Crystal; Symmetry; Case; Theory; Formation energy E_f [eV]
Y3ScMg6; P21/m; neutral Sc vacancy, Sc-rich; ML-r2SCAN; 1.44
SnZrNiO₆; P2₁/c; neutral V_O center, O-rich growth conditions; ML-r2SCAN; 1.44
Ti₂GaSiN₅; P2₁/m; neutral V_N center, N-rich growth conditions; ML-r2SCAN; 1.80
Pt₂Ni₂Nb₃Li₂; P31m; neutral V_Ni center, Ni-rich growth conditions; ML-r2SCAN; 1.80
SnMgAu₂Te₄; I4̄2m; neutral V_Au center, Au-rich growth conditions; ML-r²SCAN+rVV10; 0.23
Ca₃Ge₂Si₂; Immm; neutral V_Ge center, Ge-rich growth conditions; ML-PBEsol; 1.28
GaY₆Te₃Se₂; C2/m; neutral V_Se center, Se-rich growth conditions; ML-r²SCAN+rVV10; 4.90
Ag₁₅CuPt₈; Cm; neutral V_Ag center, Ag-rich growth conditions; ML-r²SCAN+rVV10; 0.89
BePt₃Y; Pm3̄m; neutral V_Be center, Be-rich growth conditions; ML-r2SCAN; 0.77
C₄H₆AgN₃; P1̄; neutral V_N center, N-rich growth conditions; ML-r2SCAN; 2.63
Ni₂Y₂O₅; P2₁; neutral V_O center, O-rich growth conditions; ML-r²SCAN+U; 4.53
Rb4Hf3S14; C2/c; neutral S vacancy, S-rich; ML-r²SCAN+rVV10; 0.42